Estimates, from a fitted model

Columns: ML-estimated melting point [K]; ML-estimated modulus of compression [GPa]; ML-estimated Debye temperature Θ_D [kelvin]
Si7Ru3 = 1778 190 591
SbSeCl = 664 26 165
K4Tm2Mg2Si11O29 = 1565 67 489
Re8Sn2WC12O9 = 1435 79 281
Ge0.25Sn0.75Se2 = 908 22 170
Nb2GaPb2 = 1257 100 233
Pt5Si3 = 1563 220 279
Sc5Pd2 = 1366 80 258
NaPr2B2NO9 = 1387 90 419
tetragonal FeGa2 (space group #123) = 1051 120 398
LiSeCP = 613 17 188
Ga2EuCl8 = 590 17 173
Al11Sr3 = 1186 57 316
DyFe2Te = 1654 75 242
AsF3O = 352 14 233
DyPb3I6Cl3 = 756 19 117
Hf0.02Zr0.98Cr2 = 1935 140 379
LuNiCu4 = 1339 130 308
BeSiP2 = 1990 100 657
orthorhombic Pt7As3 (space group #61) = 1262 200 201
rhombohedral Na8CeS6 (space group #148) = 1250 33 322
GaH9C3 = 293 8 268
cubic Cs1.21Rb0.79 (space group #229) = 322 2.2 45.3
Rb2Ba4Ni7F24 = 1343 56 335